Estimates from a network trained on simulations.

Zn2V (P6_3/mmc, no. 194) by ML-r2SCAN -> states at the Fermi level 0.387 per eV per atom
IrZn2Pd6 (P-62m, no. 189) by ML-r2SCAN -> states at the Fermi level 0.81 per eV per atom
Sr7Ca2Ga12Cu8Pd4 (P-6m2) by ML-r2SCAN -> states at the Fermi level 0.483 per eV per atom
Ta3Co2NiTe12 (C2/m) by ML-r²SCAN+rVV10 -> states at the Fermi level 0.323 per eV per atom
Ba6In2PS (P21/c) by ML-r²SCAN+rVV10 -> states at the Fermi level 0.506 per eV per atom
RuPt3Sr (P4/nmm, no. 129) by ML-r2SCAN -> states at the Fermi level 0.624 per eV per atom
GaCuNi2 (I4/mmm, no. 139) by ML-r2SCAN -> states at the Fermi level 0.313 per eV per atom
Mo27In2K6N37 (P-31m, no. 162) by ML-r2SCAN -> states at the Fermi level 0.252 per eV per atom
Be2RuYB2 (Pbam, no. 55) by ML-r2SCAN -> states at the Fermi level 0.326 per eV per atom
Sc5Cu3Si4Sn2Ge6 (P-1) by ML-r2SCAN -> states at the Fermi level 0.297 per eV per atom
Sn4Cu3 (P6_3/m, no. 176) by ML-r2SCAN -> states at the Fermi level 0.355 per eV per atom
GaNi3Si5 (P3m1, no. 156) by ML-r2SCAN -> states at the Fermi level 0.221 per eV per atom